Machine-learning estimates, not calculations

Calculations on Li(110) on MoB2(01−12) (rhombohedral MoB2 structure) with ML-r2SCAN+rVV10 (remark: this method has passed no lab check, and failed one on pairs that react) yield an ideal work of separation of 2.98 J m-2.
With ML-r2SCAN+rVV10, we obtain for Fm-3m YSb (100)/Fm-3m VN (100) an ideal work of separation of 1.05 J m-2.